Approximate values from a learned model for possibly hypothetical materials (not simulated directly):

Calculations on the (210) surface of Mn6OsP (space group Pm-3) with ML-DFT-r2SCAN yield a work function Φ of 4.15 eV.